Machine-learning estimates for real and hypothetical materials (not first-principles results).

When NaFeCr2Te8 (space group P3m1) is calculated with ML-r²SCAN+U, the modulus of rigidity is 12.5 GPa.
When Pd3CuGa (space group Cmmm, no. 65) is calculated with ML-r²SCAN, the modulus of rigidity is 52 GPa.
We ran ML-r²SCAN on La3Pt7Ga2 (space group R-3m) and found that its modulus of rigidity is 60 GPa.
We ran ML-PBEsol on NaYHf8O2N8 (space group P2/m, no. 10) and found that its modulus of rigidity is 129 GPa.
We ran ML-r²SCAN on NbPt9V2 (space group P4/mmm, no. 123) and found that its modulus of rigidity is 105 GPa.
When KAg3Ti2Se6 (space group P31m, no. 157) is calculated with ML-r²SCAN+rVV10, the modulus of rigidity is 14.3 GPa.
We ran ML-r²SCAN+rVV10 on Pm2V2O7 (space group C2/m, no. 12) and found that its modulus of rigidity is 34.7 GPa.
We ran ML-r²SCAN+rVV10 on NaInGeSe4 (space group Pnma) and found that its modulus of rigidity is 13.9 GPa.
We ran ML-r²SCAN on Al8PtGa2 (space group C2/m, no. 12) and found that its modulus of rigidity is 36.9 GPa.
We ran ML-r²SCAN+rVV10 on V2S3 (space group P21/c, no. 14) and found that its modulus of rigidity is 51 GPa.
When TlAg4S3 (space group P4/mmm, no. 123) is calculated with ML-r²SCAN+rVV10, the modulus of rigidity is 12.8 GPa.
We ran ML-r²SCAN on Ru2AuIr (space group Cmcm, no. 63) and found that its modulus of rigidity is 107 GPa.
When Ca2LaAu3 (space group P4/mmm, no. 123) is calculated with ML-r²SCAN, the modulus of rigidity is 21.6 GPa.
We ran ML-r²SCAN+rVV10 on ordered RaSeS3 (space group P31m, no. 157) and found that its modulus of rigidity is 15.2 GPa.
When Ba8Sr11Ge2Pd3 (space group P3m1) is calculated with ML-r²SCAN, the modulus of rigidity is 7.7 GPa.
When KLaN2H2 (space group C2/c, no. 15) is calculated with ML-r²SCAN, the modulus of rigidity is 18.8 GPa.